Estimates, from a fitted model

# ML-estimated elastic modulus E [GPa]; ML-estimated point of fusion [K]; ML-estimated atomic volume Ω [Å³]; ML-estimated compression modulus [GPa]
InFeAgSe3 = 41.5 1104 25.2 44.1
monoclinic Ti6Li5 [C2/m, No. 12] = 47.0 935 18.65 41.3
Ti4HC4Br = 186 2022 11.54 115
Er2SnGe2O9 = 177 1793 12.31 159
HfZrW0.7Co0.3C3 = 407 2965 11.58 269
Pt2B = 165 1526 12.77 251
V2Nb = 108 2087 15.34 185
Ga13Li7 = 66 743 16.75 52
HoFe5.09Mo6.91 = 222 1796 14.63 216
ZrNb5C6 = 480 3514 11.28 280
Cs0.1Li0.9YF4 = 84 1085 12.56 74
Fe0.92Ni0.08 = 185 1625 11.89 148
Ba2NbGaO6 = 220 2057 13.11 159